The following values are all machine-learning estimates of the named functional's results, rather than calculations or measurements. Some random noise has been added.

The total cluster binding energy that ML-predicted DFT-HSE06 assigns to a dopant-vacancy complex of composition InP2V in germanium (remark: all defects neutral) is 4.2 eV.
For the N interstitial at the interface that Ge(100) forms with Nb (remark: an idealized interface), the ML-predicted DFT-r2SCAN interfacial segregation energy (energy at the preferred interface site, taking the semiconductor interior as zero) is -4.5 eV.
In the ML-predicted DFT-r2SCAN description of Be occupying one Si site at the Si(100) face beneath a layer of WGe2 (MoSi2 type) (remark: an idealized interface), the segregation energy (dopant energy at the best interface site minus that inside the semiconductor) is -1.2 eV.
For reference, the ML-predicted DFT-r2SCAN interface segregation energy (referenced to the dopant inside the semiconductor, negative if the best interface site attracts it) for the La/Ge(100) interface with substitutional P (remark: an idealized interface) is about -3.4 eV.
The short answer is that the ML-predicted DFT-r2SCAN energy of segregation (dopant at the optimal interface site minus dopant in the semiconductor) for Sn substituting for Si at the interface of SiGe(110) with an overlayer of Hf5Ge3 (Mn5Si3 type) (remark: an idealized interface) is about -0.4 eV.
For the vacancy–tungsten complex (V_Al–W_Al) in aluminum arsenide (AlAs), the binding energy (energy cost of separating the pair) for neutral pair from neutral constituents at the ML-predicted DFT-HSE06 level of theory is 0.9 eV.
Q: What is the ML-predicted DFT-r2SCAN segregation energy (best interface site versus semiconductor bulk, negative values favour pile-up) for the Gd3Si5/Si(110) interface with the H interstitial (remark: an idealized interface)? A: about -1.5 eV.
As for a pair made of a substitutional Ag impurity at the Ge site and the Ni interstitial in α-quartz germanium oxide, the binding energy (neutral pair from neutral constituents, > 0 is attractive) with ML-predicted DFT-HSE06 comes out at 5.4 eV.
ML-predicted DFT-r2SCAN | a layer of W(110) on a substrate of LaPO4(010) with a sheet density of 4.6e14 Mg atoms per cm² sandwiched between them (remark: not checked against measurements) | relaxed adhesion energy (work per area to split the interface, minimized over which surface keeps the impurity) | 0.7 J/m²
